Neural-network predictions for possibly hypothetical materials

Task: estimate the ML-r2SCAN+rVV10 with HSE06 band edges result for the W (110)–single-layer InSe interface (remark: this method failed a lab check).
Answer: electron barrier 1.05 eV

Task: estimate the ML-r2SCAN+rVV10 with HSE06 band edges result for the Cd (0001)–single-layer GaTe interface (remark: this method failed a lab check).
Answer: electron barrier 0.36 eV

Task: estimate the ML-r2SCAN+rVV10 with HSE06 band edges result for monolayer MoTe2 on Nb2CS2 (remark: this method failed a lab check).
Answer: electron barrier 1.39 eV

Task: estimate the ML-r2SCAN+rVV10 with HSE06 band edges result for monolayer Bi2Te3 on Co(10-10) (remark: this method failed a lab check).
Answer: electron barrier -0.70 eV

Q: What does ML-r2SCAN+rVV10 with HSE06 band edges give for the Y (0001)–single-layer SnS interface (remark: this method failed a lab check)?
A: The electron barrier is 0.91 eV.

Task: estimate the ML-r2SCAN+rVV10 with HSE06 band edges result for the RuAl (110)–single-layer Bi$_{2}$Te$_{3}$ interface (remark: this method failed a lab check).
Answer: electron barrier -0.53 eV

Task: estimate the ML-r2SCAN+rVV10 with HSE06 band edges result for the Ca$_{2}$N–single-layer BiOBr interface (remark: this method failed a lab check).
Answer: electron barrier -0.67 eV

Task: estimate the ML-r2SCAN+rVV10 with HSE06 band edges result for the CuZn (110)–single-layer Bi$_{2}$Se$_{3}$ interface (remark: this method failed a lab check).
Answer: electron barrier -0.81 eV

Q: What does ML-r2SCAN+rVV10 with HSE06 band edges give for the Cu (100)–single-layer MoSe$_{2}$ interface (remark: this method failed a lab check)?
A: The electron barrier is 0.67 eV.

Q: What does ML-r2SCAN+rVV10 with HSE06 band edges give for monolayer ZrNCl on W(111) (remark: this method failed a lab check)?
A: The electron barrier is -0.07 eV.

Q: What does ML-r2SCAN+rVV10 with HSE06 band edges give for monolayer PbI2 on In(101) (remark: this method failed a lab check)?
A: The electron barrier is -0.26 eV.

Task: estimate the ML-r2SCAN+rVV10 with HSE06 band edges result for the Pd (110)–single-layer Bi$_{2}$Se$_{3}$ interface (remark: this method failed a lab check).
Answer: electron barrier -0.43 eV

Task: estimate the ML-r2SCAN+rVV10 with HSE06 band edges result for monolayer GeS on PdBi2 (remark: this method failed a lab check).
Answer: electron barrier 0.83 eV

Q: What does ML-r2SCAN+rVV10 with HSE06 band edges give for monolayer h-BN on PtTe2 (remark: this method failed a lab check)?
A: The electron barrier is 3.18 eV.

Task: estimate the ML-r2SCAN+rVV10 with HSE06 band edges result for the Co (0001)–single-layer ZrNCl interface (remark: this method failed a lab check).
Answer: electron barrier 0.24 eV

Task: estimate the ML-r2SCAN+rVV10 with HSE06 band edges result for monolayer ZrNCl on Bi(0001) (remark: this method failed a lab check).
Answer: electron barrier 0.19 eV

Q: What does ML-r2SCAN+rVV10 with HSE06 band edges give for monolayer MoSSe (S side down) on Ru(11-20) (remark: this method failed a lab check)?
A: The electron barrier is 0.85 eV.

Task: estimate the ML-r2SCAN+rVV10 with HSE06 band edges result for monolayer GeS on IrTe2 (remark: this method failed a lab check).
Answer: electron barrier 1.69 eV

Task: estimate the ML-r2SCAN+rVV10 with HSE06 band edges result for the Sb (01$\bar{1}$2)–single-layer GaTe interface (remark: this method failed a lab check).
Answer: electron barrier 0.65 eV

Q: What does ML-r2SCAN+rVV10 with HSE06 band edges give for the Fe (100)–single-layer WSe$_{2}$ interface (remark: this method failed a lab check)?
A: The electron barrier is 0.50 eV.

Q: What does ML-r2SCAN+rVV10 with HSE06 band edges give for the Pt$_{3}$Sn (111)–single-layer ZrSe$_{2}$ interface (remark: this method failed a lab check)?
A: The electron barrier is 0.33 eV.

Q: What does ML-r2SCAN+rVV10 with HSE06 band edges give for the Ir (111)–single-layer HfSe$_{2}$ interface (remark: this method failed a lab check)?
A: The electron barrier is 0.43 eV.

Q: What does ML-r2SCAN+rVV10 with HSE06 band edges give for the Y (0001)–single-layer Bi$_{2}$Se$_{3}$ interface (remark: this method failed a lab check)?
A: The electron barrier is -0.60 eV.

Task: estimate the ML-r2SCAN+rVV10 with HSE06 band edges result for the Ag (100)–single-layer PtSe$_{2}$ interface (remark: this method failed a lab check).
Answer: electron barrier 0.75 eV